AgCaInO3 (Cm, no. 8) / ML-r²SCAN+rVV10 / κ_L (avg., isotopically pure, 300 K, r2SCAN-BTE) 8.4 W/m·K
Ra2ZnPuO6 (Fm-3m, no. 225), temperature: 300 / ML-r2SCAN meta-GGA / κ_L (avg., isotopically pure, 300 K, r2SCAN-BTE) 3.4 W/m·K
Cu4MgO3 (C2/c, no. 15), 300 K / ML-r2SCAN meta-GGA / monoisotopic lattice thermal conductivity 4.8 W/m·K
SiNiI2O8 (P21, no. 4), 300 K / ML-r2SCAN meta-GGA / monoisotopic lattice thermal conductivity 3.3 W/m·K
Al3SiCN3 (P3m1, no. 156), temperature: 300 / ML-r2SCAN meta-GGA / κ_L (avg., isotopically pure, 300 K, r2SCAN-BTE) 246 W/m·K
Ag2Al2TeSe3 (C2, no. 5) / ML-r²SCAN+rVV10 / κ_L (avg., isotopically pure, 300 K, r2SCAN-BTE) 0.70 W/m·K
NaAg3Ti2Se6 (P31m), temperature: 300 / ML-r²SCAN+rVV10 / κ_L (avg., isotopically pure, 300 K, r2SCAN-BTE) 0.53 W/m·K
Y2CaPo4 (P-3m1, no. 164) / ML-r2SCAN meta-GGA / κ_L (avg., isotopically pure, 300 K, r2SCAN-BTE) 2.19 W/m·K
NaCuO2 (Cmcm, no. 63), 300 K / ML-r²SCAN+U / monoisotopic lattice thermal conductivity 10.5 W/m·K
Bi4N2Se3 (C2/c), at 300 K / ML-r²SCAN+rVV10 / monoisotopic lattice thermal conductivity 1.21 W/m·K
MoB2O6 (P1, no. 1) / ML-r2SCAN meta-GGA / κ_L (avg., isotopically pure, 300 K, r2SCAN-BTE) 4.1 W/m·K
KBiTeS (Pbcn), at 300 K / ML-r2SCAN meta-GGA / monoisotopic lattice thermal conductivity 0.87 W/m·K
PtIr2OsP4As4 (P1, no. 1), temperature: 300 / ML-r2SCAN meta-GGA / κ_L (avg., isotopically pure, 300 K, r2SCAN-BTE) 26.9 W/m·K
ZnCu4O5 (Cmme, no. 67), 300 K / ML-r²SCAN+U / monoisotopic lattice thermal conductivity 12.1 W/m·K
In2SnO5 (Imm2, no. 44) / ML-r2SCAN meta-GGA / κ_L (avg., isotopically pure, 300 K, r2SCAN-BTE) 6.8 W/m·K
K3V5O14 (P31m, no. 157), 300 K / ML-r2SCAN meta-GGA / monoisotopic lattice thermal conductivity 1.07 W/m·K
Cs2ZnSnSe4 (I-42m), at 300 K / ML-r2SCAN meta-GGA / monoisotopic lattice thermal conductivity 1.27 W/m·K
RbErO2 (P63/mmc, no. 194) / ML-r2SCAN meta-GGA / κ_L (avg., isotopically pure, 300 K, r2SCAN-BTE) 9.3 W/m·K
Ag2InAlSe4 (I-4), at 300 K / ML-r²SCAN+rVV10 / monoisotopic lattice thermal conductivity 0.57 W/m·K
Zn2MnO3 (Cc, no. 9), 300 K / ML-r²SCAN+U / monoisotopic lattice thermal conductivity 23.4 W/m·K
Ba2HgBiP (P21/m, no. 11), 300 K / ML-r²SCAN+rVV10 / monoisotopic lattice thermal conductivity 0.95 W/m·K
HfSnS4 (P21/c, no. 14) / ML-r2SCAN meta-GGA / κ_L (avg., isotopically pure, 300 K, r2SCAN-BTE) 2.79 W/m·K
CdBe3Se4 (Amm2, no. 38) / ML-r²SCAN+rVV10 / κ_L (avg., isotopically pure, 300 K, r2SCAN-BTE) 13.0 W/m·K
La2Ge3N4 (P-421m, no. 113), 300 K / ML-r2SCAN meta-GGA / monoisotopic lattice thermal conductivity 3.07 W/m·K